ML estimates for materials that may not exist (not calculations):

formula  theory  volumetric mass density [g/cm^3]
GeSiSe glass (atomic ratio Ge:Si:Se = 5:7:88)  an ML model of a learned potential  3.84
amorphous Si42Al42Sr16 oxide  an ML model of a learned potential  2.84
amorphous Sb8Te92  an ML model of a learned potential  6.00
Al–Y–Si–O glass (16.9 at.% Al, 13.4 at.% Y, 8.1 at.% Si and 61.6 at.% O)  an ML model of a learned potential  3.68
Si–Al–O glass (20.1 at.% Si, 15.8 at.% Al and 64 at.% O)  an ML model of a learned potential  2.42
GeAsS glass (atomic ratio Ge:As:S = 17:14:69)  an ML model of a learned potential  2.52
GaSiTe glass (atomic ratio Ga:Si:Te = 7:34:59)  an ML model of a learned potential  4.24
GeSe glass (atomic ratio Ge:Se = 12:88)  an ML model of a learned potential  4.01
Si–La–Y–O glass (22.7 at.% Si, 7.8 at.% La, 5 at.% Y and 64.5 at.% O)  an ML model of a learned potential  3.64
GeTeSe glass (atomic ratio Ge:Te:Se = 31:36:33)  an ML model of a learned potential  4.73
Si–Ti–Al–O glass (16.6 at.% Si, 10.1 at.% Ti, 8 at.% Al and 65.3 at.% O)  an ML model of a learned potential  2.69
Si–La–Sc–O glass (21.1 at.% Si, 12.9 at.% La, 1.8 at.% Sc and 64.2 at.% O)  an ML model of a learned potential  3.96